Values estimated by a neural network for real and hypothetical materials (not calculations)

Crystal  Symmetry  Method  Estimated lowest direct energy gap with spin–orbit effects [eV]
GeO₈RuY₂  #5  ML-r²SCAN  0.76
Al₂BaSe₄  #87  ML-r2SCAN+rVV10  3.31